Approximate values from a learned model for possibly hypothetical materials (not simulated directly).

Within ML-HSE06 + spin-orbit coupling, CdS0.5625Se0.4375/In0.125Al0.6875Ga0.1875As0.5625Sb0.4375 on GaSb(001) (remark: this method failed a lab check) is found to have a valence band offset ΔEv (positive if lower in In0.125Al0.6875Ga0.1875As0.5625Sb0.4375) of -1.20 eV. a tetragonal ScPt6Sb(111) slab (P4/mmm) was studied in ML-r2SCAN, where its electron work function equals 4.73 eV.